Machine-learning estimates (not calculations).

With ML-r2SCAN and r2SCAN+rVV10, we obtain for Tl2PbTiS4 (space group C2/c) an electronic permittivity of 8.

Calculations on CdBi4Te3 (space group P21/m) with ML-HSE06 yield an estimated band gap of 0.0 eV.

With ML-r2SCAN+rVV10, we obtain for the Li(110)/BN(0001) (layered boron nitride type) interface (remark: this method failed a lab check) a work of separation of 0.3 J/m².

Calculations on a Zr10V6SiC12(310) slab (space group Im-3) with ML-r²SCAN yield a work function of 3.5 eV.